Rough figures, taken from calculations and perturbed at random.

With exchange and correlation described by approximate r²SCAN (VASP, unrelaxed, k points: 2), the ΔSBH for electrons for boron replacing silicon at site 2 (surrounded by 1 Ti and 4 Si) in atomic plane 2 of sample 26 of an amorphous Ti0.50Si0.50 contact on silicon is about 0.3 eV.
The entry for Sb for Si in plane 1 (site 1, with 3 Ti, 2 Ge and 1 Si as neighbours) at a contact of amorphous Ti0.62(Si,Ge)0.38 on Si0.5Ge0.5, sample 3 records the approximate HSE06 + spin-orbit coupling ΔSBH for electrons as -0.14 eV.
The approximate r²SCAN (Ansatz, on VASP's structure, k points: 4, spin orbit: False) number for the ΔSBH for electrons of B for Si in plane 3 (site 2, with 4 Si as neighbours) at a contact of amorphous Hf0.50Si0.50 on Si, sample 1 is about 0.61 eV.
Approximate r²SCAN (VASP, relaxed, spin orbit: False) ΔSBH for electrons for In in a void of the film (site 2, with 2 Ti and 6 Si as neighbours) at a contact of amorphous Ti0.50Si0.50 on Si, sample 21: 0.01 eV.
[approximate HSE06 + spin-orbit coupling] The ΔSBH for electrons for sample 7 of Si0.5Ge0.5 contacted by amorphous Ti0.50(Si,Ge)0.50 with the Si atom at site 1 of plane 3 (adjacent to 3 Ge and 1 Si) replaced by Sb is about -1.0 eV.
